formula & symmetry & case & functional & remark & result \\
\hline
monoclinic ThZrO$_4$ & P2/c, #13 & O-site F (FO) & an ML model of the study of a defect (r2SCAN, against HSE06's band edges) & further charges may be stable & mid-gap defect formation energy in the most favourable chemical-potential limit -1.50 eV \\
monoclinic GaAl$_3$Te$_6$ & P2$_1$, #4 & Te vacancy (VTe), Δμ at the growth limit of lowest defect ΔH$_f$ & ML-r2SCAN with HSE06 band edges & further charges may be stable & defect formation energy at mid-gap 1.78 eV \\
monoclinic Sr$_2$VN$_3$ & C2/c, #15 & vanadium-site Hf (Hf$_{V}$), Δμ at the growth limit of lowest defect ΔH$_f$ & ML-r2SCAN with HSE06 band edges & further charges may be stable & defect formation energy at mid-gap 0.82 eV \\
Cu7Fe10TcO24 & C2/m & Cu on Fe's site, in the growth that favours it most & ML-r2SCAN with HSE06 band edges & further charges may be stable & defect formation energy at mid-gap 0.43 eV \\